an ML model of a learned potential gives amorphous GaGeTe (atomic ratio Ga:Ge:Te = 9:29:62) a density (d) of 5.31 g/cc.
ML-r²SCAN predicts that amorphous Au54Ta24Al22 oxide (remark: a learned potential made the glass) has a static relative permittivity of 14.4.
ML-r²SCAN predicts that tetragonal MgZn₃S₄(102) surface (I-42m) has a VBM depth below vacuum of 6.44 eV.
ML-r²SCAN gives monoclinic KRb₂TlRe₂Te₂O₁₃ (P2₁/m) a conduction-band effective mass of 4.6 m_0.
ML-r²SCAN gives amorphous Mo68P20Hf12 oxide (remark: a learned potential made the glass) a static relative permittivity of 10.7.
ML-r²SCAN predicts that amorphous Al–Ta–Te–O (15.3 at.% Al, 11.5 at.% Ta, 7.1 at.% Te and 66 at.% O) (remark: a learned potential made the glass) has a ΔE_form of -2.71 eV atom⁻¹.
ML-HSE06 + SOC gives In0.5Ga0.5P0.75Sb0.25/AlAs on GaP(001) (remark: this method failed a lab check) a conduction band lineup (second layer measured from the first layer) of -0.13 eV.
an ML model of the study of adsorption in HSE06+D4 (starting from r²SCAN+rVV10's structures) gives hexagonal Hf₃Zr₃TaSi₄B₄(10-12) surface (P6/mmm) an adsorption energy of oxygen from HSE06 with the D4 dispersion correction of -2.79 eV.
ML-DD-RSH-CAM with spin-orbit coupling gives rhombohedral Ca₄Ta₂Sb₄Mo₄O₃₁ (R-3m) a predicted band gap of 6.15 eV.
ML-r²SCAN gives amorphous Zr–Si–O–N (23.2 at.% Zr, 13.1 at.% Si, 45.9 at.% O and 17.8 at.% N) (remark: a learned potential made the glass) a static relative permittivity of 18.0.
ML-r²SCAN+rVV10 gives Au(111)/Ba₃In₂O₆(001), fit 2 (remark: this method failed a lab check) a work of separation of 0.78 J m⁻².
ML-r²SCAN and r²SCAN+rVV10 gives monoclinic Sn₁₂Bi₇SbS₂₄ (Pc) a static dielectric constant of 66.
ML-r²SCAN+rVV10 with HSE06 band edges gives monolayer MoSSe (Se side down) on TiTe2 (remark: this method failed a lab check) an n-SBH of 1.32 eV.
ML-r²SCAN+rVV10 predicts that hexagonal CdSe(10-10)/CaMoO₄(112) (remark: this method failed a lab check) has a work of separation of 0.49 J m⁻².
ML-r²SCANh predicts that monoclinic BiSb₃O₉ (P2₁/m) has a predicted band gap of 3.65 eV.
ML-r²SCAN predicts that rhombohedral Nb₅Al₂C₃ (R-3m) has an electron-phonon resistivity at 300 K of 29.5 uOhm cm.